ScPt₃ on diamond(110) | ML-r²SCAN with HSE06 band edges (remark: this method failed a lab check) | electron barrier 4.22 eV
PdCoO2 on AlGaSb2(001) | ML-r²SCAN with HSE06 band edges (remark: this method failed a lab check) | electron barrier 0.60 eV
Lu₅Si₃ on InGaP₂(001) | ML-r²SCAN with HSE06 band edges (remark: this method failed a lab check) | electron barrier 0.56 eV
TiRu on O-terminated diamond(111) | ML-r²SCAN with HSE06 band edges (remark: this method failed a lab check) | electron barrier 3.62 eV
La on AlN(0001) | ML-r²SCAN with HSE06 band edges (remark: this method failed a lab check) | electron barrier 2.22 eV
MoP on Si(111), with interfacial Be | ML-r²SCAN with HSE06 band edges (remark: this method failed a lab check) | electron barrier 0.51 eV
Sc₃Si₅ on Ge(110) | ML-r²SCAN with HSE06 band edges (remark: this method failed a lab check) | electron barrier 0.44 eV
V₃B₂ on Si(111), with interfacial As | ML-r²SCAN with HSE06 band edges (remark: this method failed a lab check) | electron barrier 0.45 eV
VPt₃ on GaP(110) | ML-r²SCAN with HSE06 band edges (remark: this method failed a lab check) | electron barrier 1.27 eV
ScNi on ZnSe(001) | ML-r²SCAN with HSE06 band edges (remark: this method failed a lab check) | electron barrier 0.64 eV
BeAu on H-terminated diamond(110) | ML-r²SCAN with HSE06 band edges (remark: this method failed a lab check) | electron barrier 4.91 eV
CuAl₂ on GaN(0001) | ML-r²SCAN with HSE06 band edges (remark: this method failed a lab check) | electron barrier 0.42 eV